Compound & Space group & Case & Functional & Remark & Result \\
\hline
In0.5Ga0.5As0.9375Sb0.0625–AlAs heterointerface on a (001) In0.9375Ga0.0625P substrate & - & - & ML-HSE06+SOC & this method failed a lab check & hole barrier from In0.5Ga0.5As0.9375Sb0.0625 into AlAs 0.54 eV \\
InAs/CdS0.1875Se0.125Te0.6875 on InSb(001) & - & - & ML-HSE06+SOC & this method failed a lab check & electron barrier from InAs into CdS0.1875Se0.125Te0.6875 0.85 eV \\
glassy Co50Hf22Nb25Si3 & - & - & ML-r2SCAN & a learned potential made the glass; the modulus is about 15% above a fully relaxed glass's & Young's modulus (Y) 129 GPa \\
CuTe on GaN(000-1) & - & - & ML-r2SCAN with HSE06 band edges & this method failed a lab check & Schottky barrier Φn 1.98 eV \\
ThIn8Hg3Ru6Rh2 & Cmc21 & - & ML-r2SCAN & - & ωp 2.44 eV \\
88Al2O3–12Ta2O5 glass (mol%) & - & - & ML-r2SCAN+rVV10 & a learned potential made the glass & mass density (ρ) 4.10 g/cm3 \\
PbO & P4/nmm & Al_Pb & ML-HSE06 & further charges may be stable & transition level ε(1+/0) measured from the VBM 1.91 eV \\
amorphous Sn54Mg20In14Zn12 oxide & - & - & ML-r2SCAN with HSE06's shift & a learned potential made the glass; this method failed a lab check & predicted Tauc band gap 2.44 eV \\
Si0.77Ba0.23O0.812N0.638 glass & - & - & ML-r2SCAN+rVV10 & a learned potential made the glass & formation energy -2.20 eV per atom \\
La2BRhGe2 & P-4m2 & - & ML-PBEsol & - & predicted VBM–CBM gap 0.00 eV \\
Zn3TiO5 & Pca21 & oxygen vacancy migration, ion charge: -2, path: the easiest & ML-HSE06 on a learned potential's paths & - & diffusion barrier 0.83 eV \\
(10-1)-oriented GeSe5 surface & C2/m & - & ML-rev-vdW-DF2 & - & work function φ 5.43 eV \\
InAlAs (In content 56.25%)–CdMgTe (Cd content 12.5%) heterointerface on a (001) GaAs substrate & - & - & ML-HSE06+SOC & this method failed a lab check & hole barrier from In0.5625Al0.4375As into Cd0.125Mg0.875Te 0.13 eV \\
ordered Hf0.25Ti0.75O2 & Cm & - & ML-r2SCAN & - & electronic contribution to the dielectric constant from r2SCAN 5.32 \\
BiScTe3 & R3m & N_Te & ML-r2SCAN+rVV10 with HSE06 band edges & further charges may be stable & transition level ε(0/1−) measured from the VBM 0.01 eV \\
Mo(110) on Li2CO3(001) (zabuyelite structure) & - & - & ML-r2SCAN+rVV10 with HSE06 band edges & - & Schottky barrier Φn 3.33 eV \\